Task: estimate the ML-r2SCAN result for DyPaNi2B8 (Imm2) (remark: 4f moments left out).
Answer: net magnetization 0.000 μB/atom

Task: estimate the ML-r2SCAN result for MgAg6Cu2 (C2/m).
Answer: reflectance at 550 nm 86.8 %

Task: estimate the ML-r2SCAN result for YRhIn (P-62m).
Answer: minimum unscreened plasma energy over polarizations 2.82 eV

Task: estimate the ML-r2SCAN result for ordered Mg1.5Zn0.5In (P4/mmm).
Answer: Im ε_inter at ħω = 1 eV 20.1

Task: estimate the ML-r²SCAN+U+rVV10 result for CrPbF6 (P2_1/c).
Answer: d ln μ/d ln V of the magnetic moment μ 0.03

Q: What does ML-r2SCAN give for Sc8Hf2S9 (R-3m)?
A: The atomisation energy per atom is 5.68 eV/atom.

Task: estimate the ML-r2SCAN result for Y4Ni3Cu (P4/mmm).
Answer: colour parameter L* 70.6

Task: estimate the ML-r²SCAN+rVV10 with HSE06 band edges result for Mg vacancy in Mg4TeSe3 (P-43m) (in the growth that favours it most) (remark: further charges may be stable).
Answer: E_f(q = +2, EF = E_VBM) 1.41 eV

Q: What does ML-r2SCAN give for Hf4In2BN (R-3m)?
A: The hyperbolic bandwidth is 0.000 eV.

Task: estimate the ML-r2SCAN result for RbTa2(PO4)(TeO4)2 (P-1).
Answer: estimated minimum vertical band gap in the presence of SOC 3.79 eV

Task: estimate the ML-r2SCAN result for BaLa2WO7 (P2_1/c).
Answer: ε_ionic 22.0

Task: estimate the ML-r2SCAN result for Zr2Ni3PtSn4 (P-4m2).
Answer: total solar absorptance of an opaque surface 45.2 %

Task: estimate the ML-r2SCAN result for CaYCuTe3 (Cmcm).
Answer: ε_ionic 9.7

Task: estimate the ML-r2SCAN result for CrNi5Ir6 (C2/m).
Answer: spin polarization P at the Fermi energy -11 %

Task: estimate the ML-r2SCAN result for K2ScAlAs4O14 (R-3).
Answer: spin-orbit-corrected formation energy per atom -2.03 eV/atom

Task: estimate the ML-r2SCAN result for Al4TiO8 (C2/m) (at 300 kelvin).
Answer: median lifetime of heat-carrying phonons 6.8 ps

Q: What does ML-r2SCAN give for YNi2GeP (I4mm)?
A: The C66 is 56.5 GPa.

Task: estimate the ML-r²SCAN+rVV10 result for NaLiPuTe3 (P2_1/c).
Answer: energy offset of the next same-spin conduction band 0.00 eV

Task: estimate the ML-r2SCAN result for La3MnGa3Si2 (Fm-3m).
Answer: C11 104 GPa

Q: What does ML-r²SCAN+rVV10 give for Fm-3m Rb2O(100) on P63/mmc YCuO2(10-10), fit 2?
A: The shortest interatomic distance across the interface is 2.99 Å.

Q: What does ML-r²SCAN+rVV10 give for Cu4Ag2AsPS8 (I4/m)?
A: The estimated direct band gap is 0.87 eV.

Q: What does ML-r²SCAN+rVV10 give for LaH2 (110) on top of Mg2Sn (110)?
A: The potential step due to the interface dipole is -2.28 eV.

Task: estimate the ML-r2SCAN result for Mg3Mo2O9 (P-1) (at 300 kelvin).
Answer: ω at 90% κph accumulation 242 1/cm

Task: estimate the ML-r2SCAN result for La6Rh2Ag (I-4m2).
Answer: inverse volume compressibility 39 GPa